Calculated results with some random noise added

| compound | symmetry | system | method | remark | result |
|---|---|---|---|---|---|
| Al2O3 | - | interstitial In atom [+3], θ-phase | approximate r2SCAN | The r2SCAN search in the smaller supercell gave a path whose top lies 0.5 eV above this path's highest saddle in that same cell; In r2SCAN a form with the displaced host atom further from the guest, or the host further rearranged, lies up to 0.5 eV below the lowest compact form; The r2SCAN search in 100 sites also met a path whose top is at only about 0.8 eV | hopping barrier for long-range diffusion (along [0 1 0]) 1.28 eV |
| rutile GeO2 | P42/mnm | N on O's site next to interstitial H | approximate HSE06 | - | binding energy of the complex formed via N_O(-1) + H_i(+1) → N_O–H_i(0) 2.11 eV |
| monoclinic HfO2 | - | substitutional N on the O site adjacent to the Cu_i defect | approximate HSE06 | - | binding energy of the pair in charge state 0 0.8 eV |
| wurtzite AlN | - | one S atom in place of a host N atom next to the Ti-on-Al substitution | approximate HSE06 | - | association energy for S_N(+1) + Ti_Al(0) → S_N–Ti_Al(+1) 0.41 eV |
| α-quartz SiO2 | - | 1NN complex of C at a site normally held by O with the F_i defect | approximate HSE06 | C_O–F_i can rearrange into a lower defect | energy of the +1/0 transition above the valence band top 2.23 eV |
| monoclinic ZrO2 | - | C_O-F_i complex | approximate HSE06 | C_O–F_i(-1) can rearrange into a lower defect; the host may rearrange around C_O–F_i(-1); C_O–F_i can rearrange into a lower defect; F_i can rearrange into a lower defect | fixed-charge binding energy (q = -1) 1.71 eV |
| zinc-blende InP | - | complex of C on the P site and a V_In vacancy | approximate HSE06 | C_P–v_In(0) can rearrange into a lower defect; C_P–v_In can rearrange into a lower defect | 0/-3 ionization level above the VBM 0.72 eV |
| wurtzite GaN | P63mc | Be atom at an interstitial site beside an Al_Ga substitution | approximate HSE06 | - | binding energy for all-neutral constituents 0.07 eV |
| GaAs | F-43m | vacancy-mediated Y diffusion, zinc-blende, on Ga's site, paired with a vacancy of Ga, charge -3 | approximate HSE06 | - | kinetic barrier to long-range diffusion (in all three dimensions) 2.34 eV |
| diamond cubic Si | Fd-3m | first-neighbour pair formed by Ga at a site normally held by Si and one Cu atom in an interstitial position | approximate HSE06 | - | pair binding energy for a Fermi level at mid-gap 0.3 eV |
| 4H-SiC | P63mc | Be substituting for Si next to Mg on the Si site | approximate HSE06 | - | energy lowering upon pairing, Be_Si(-1) + Mg_Si(-1) → Be_Si–Mg_Si(-2) -0.03 eV |
| HfZrO4 | Pc | interstitial K diffusion, ordered ferroelectric, charge +1 | approximate r2SCAN | - | migration barrier (along [0 0 1]) 1.6 eV |
| rutile TiO2 | - | Ga_Ti-Ga_Ti pair | approximate HSE06 | sensitive to the host's soft mode; Ga_Ti–Ga_Ti can rearrange into a lower defect | binding energy (attraction positive) for Ga_Ti(0) + Ga_Ti(0) → Ga_Ti–Ga_Ti(0) 0.36 eV |
| In0.5Ga0.5As, with In and Ga in alternate (001) planes (the real alloy is mostly random) | - | Te_As substitutional defect next to an extra H atom between lattice sites | approximate HSE06 | the host may rearrange around Te_As–H_i(0) | binding energy with pair and constituents neutral 0.15 eV |
| h-BN | P63/mmc | C replacing a B atom paired with a V_N vacancy | approximate HSE06 | C_B–v_N can rearrange into a lower defect | CBM-referenced depth of ε(+1/0) 3.15 eV |
| sinoite (Si2N2O) | - | vacant nitrogen site | approximate HSE06 | v_N can rearrange into a lower defect; at or just beyond a band edge in HSE06 | transition level above valence band (-2/-3) 6.52 eV |
| diamond (C) | - | one Al atom in place of a host C atom with one H atom in an interstitial position as its nearest neighbour | approximate HSE06 | - | stabilization energy of the pair in Al_C(-1) + H_i(-1) → Al_C–H_i(-2) -1.49 eV |
| InGaZnO4 | P2/m | complex of F in place of one O atom and a Hf_In substitution, an ordered alloy | approximate HSE06 | - | binding energy (positive if they attract) (Fermi level at the valence band's top) 0.19 eV |
| HfSiO4 | I41/amd | complex of a V_Hf vacancy and a H_i interstitial | approximate HSE06 | the host may rearrange around v_Hf–H_i(+2); the host may rearrange around v_Hf–H_i(+1) | location of ε(+2/+1) above the valence band edge 0.67 eV |
| BAs | F-43m | interstitial Ge atoms carrying total charge +2, zinc-blende | approximate HSE06 | In r2SCAN a form with the displaced host atom further from the guest, or the host further rearranged, lies up to 0.7 eV below the lowest compact form | kinetic barrier to long-range diffusion (in all three dimensions) 1.84 eV |
| MgO | Fm-3m | Ga_Mg + V_Mg complex in the -1 charge state, rock-salt | approximate r2SCAN | - | migration enthalpy (in all three dimensions) 1.82 eV |
| bixbyite In2O3 | - | interstitial O next to interstitial O | approximate HSE06 | - | ε(+1/0) referenced to the valence band edge 1.21 eV |
| alpha-CaF2 | - | complex of a vacancy on the Ca site and the Ca vacancy | approximate HSE06 | the host may rearrange around v_Ca–v_Ca(-2); v_Ca–v_Ca(-3) may not be converged | (-2/-3) level measured from the valence band maximum 3.25 eV |
| cubic Sc2O3 | Ia-3 | V_O vacancy beside a fluorine atom occupying an oxygen site | approximate HSE06 | - | ε(-1/-3) measured down from the conduction band edge 0.15 eV |